Surrogate-model predictions

At the estimated HSE06 hybrid DFT level, a complex of a Sb-on-Ga substitution and a Li-on-Zn substitution (Sb_Ga–Li_Zn) in IGZO [P2/m] (atomically ordered alloy) shows an E_bind for neutral defects (positive if bound) of 3.22 eV.

At the surrogate HSE06 hybrid DFT level, a complex of a missing Si atom and a Ca-on-Si substitution (v_Si–Ca_Si) in alpha-quartz silica shows an E_bind for (Ca_Si–v_Si)[6-] formed from Ca_Si[2-] + v_Si[4-] (positive if bound) of -2.29 eV.

According to surrogate HSE06 hybrid DFT, a complex of a Li interstitial and a F interstitial (Li_i–F_i) in 4H-silicon carbide has an E_bind for (F_i–Li_i)[2+] formed from F_i[+] + Li_i[+] (positive if bound) of 0.34 eV.

According to ML-estimated HSE06 hybrid DFT, a complex of a substitutional Sb impurity and a substitutional C impurity (Sb_Ge–C_Ge) in germanium has an E_bind for (C_Ge–Sb_Ge)[-] formed from C_Ge[0] + Sb_Ge[+] + 2 e⁻ (positive if bound) of 0.13 eV.

At the ML-estimated HSE06 hybrid DFT level, a complex of a Ni interstitial and a Be interstitial (Ni_i–Be_i) in gallium nitride shows an E_bind for (Be_i–Ni_i)[0] formed from Be_i[2+] + Ni_i[0] + 2 e⁻ (positive if bound) of 0.67 eV.

At the ML-HSE06 hybrid DFT level, W on B's site next to W on B's site in cubic BAs [F-43m] shows an E_bind for (W_B–W_B)[2+] formed from W_B[+] + W_B[+] (positive if bound) of 0.09 eV.

At the ML-estimated HSE06 hybrid DFT level, S on O's site next to S on O's site in cubic Sc2O3 [Ia-3] shows an E_bind for (S_O–S_O)[2+] formed from S_O[0] + S_O[2+] (positive if bound) of 1.53 eV.

At the estimated HSE06 hybrid DFT level, a complex of a Na interstitial and a Cu interstitial (Na_i–Cu_i) in baddeleyite-type hafnium oxide shows an E_bind for (Cu_i–Na_i)[2-] formed from Cu_i[-] + Na_i[-] (positive if bound) of 0.33 eV.

At the ML-HSE06 hybrid DFT level, a complex of a Si antisite on the N site and an In-on-Si substitution (Si_N–In_Si) in beta-silicon nitride shows an E_bind for Fermi energy at the conduction band edge (positive if bound) of -0.49 eV.

At the surrogate HSE06 hybrid DFT level, a complex of a Cu interstitial and a P-on-N substitution (Cu_i–P_N) in zinc-blende boron nitride shows an E_bind for (P_N–Cu_i)[0] formed from P_N[0] + Cu_i[0] (positive if bound) of 0.64 eV.

At the ML-estimated HSE06 hybrid DFT level, a complex of a Ta-on-In substitution and a N-on-As substitution (Ta_In–N_As) in CuAu-I ordered In0.5Ga0.5As (atomically ordered alloy) shows an E_bind for Fermi energy at mid-gap (positive if bound) of 0.03 eV.

According to ML-estimated HSE06 hybrid DFT, a complex of a Nb-on-Al substitution and a Mn-on-Al substitution (Nb_Al–Mn_Al) in aluminum nitride has an E_bind for (Mn_Al–Nb_Al)[+] formed from Mn_Al[-] + Nb_Al[2+] (positive if bound) of 1.34 eV.

At the surrogate HSE06 hybrid DFT level, Be on In's site next to Be on In's site in bixbyite In2O3 [Ia-3] shows an E_bind for (Be_In–Be_In)[-] formed from Be_In[-] + Be_In[0] (positive if bound) of 0.4 eV.

According to ML-HSE06 hybrid DFT, a complex of a Mg-on-Ge substitution and a C-on-O substitution (Mg_Ge–C_O) in α-quartz germanium dioxide has an E_bind for neutral defects (positive if bound) of 3.69 eV.

According to surrogate HSE06 hybrid DFT, Ca on Ga's site next to P on Ga's site in zinc-blende GaAs [F-43m] has an E_bind for (Ca_Ga–P_Ga)[+] formed from Ca_Ga[-] + P_Ga[2+] (positive if bound) of 0.8 eV.

According to ML-HSE06 hybrid DFT, C on S's site next to C on S's site in 2H-WS2 [P63/mmc] has an E_bind for (C_S–C_S)[2-] formed from C_S[-] + C_S[-] (positive if bound) of 0.2 eV.